Estimates, from a fitted model

# ML-estimated volume per atom V₀ [Å^3]; ML-estimated Debye temperature θ_D [K]; ML-estimated nanoindentation hardness [GPa]; ML-estimated melting temperature [K]
NdS2Tb4 26 224 2.36 1732
Nd0.95Sc0.05CuO2 16.7 301 4.61 1959
SnH4C5PBrO3 14.1 225 1.94 580
Ba2HoC2O6F3 13.8 333 3.04 1308
Ca3Ge4K2O10Ti 16.1 367 5.0 1239
SSb2 27 211 1.14 832
AsCsNiO4 16.9 290 3.70 1449
BaH2As2Fe2O10 12.0 413 5.4 1149
Li2Cr6Ge5O17 10.7 545 11.3 1684
C2F6O6S2Sr 15.4 192 1.32 331
RbPdBaO3F 17.8 256 3.33 1292
Ge0.2MnO6V1.8 12.3 433 6.2 1235
CrGe2KO6 12.9 463 8.3 1640
SnTe2 31 153 0.92 842
Ga1.1Cu0.5S2.9 21 292 3.51 1040
Br2H13NO7 10.4 269 0.390 397
FGaKO4P 12.8 466 5.1 1346
BrO2W 18.0 238 4.57 1189
C3V2Zr2 12.3 604 14.4 2702
Br2O4 [P21/c, No. 14] 17.1 199 1.68 351
IrSi2 15.0 307 9.4 1769
Cl10Ge3Tl4 29 142 0.440 476
K2Mo2O13S2 14.7 294 2.51 841
DyOs2Ge2 17.5 266 5.6 2145
AlBa2GeP 30 235 3.31 1398
La2Rb2SiTe6 38 141 1.63 1192
O49S18 14.8 231 1.91 251
Mo2Nb 16.6 367 5.5 2579
C8MoNa4O10S6 [P-1, No. 2] 17.5 249 1.53 615
H14B5SnO11C4 9.5 351 2.11 520
Fe11N26P6 10.8 583 10.3 1330
NNbO3Sr2 [Cmcm, No. 63] 14.7 441 7.8 1891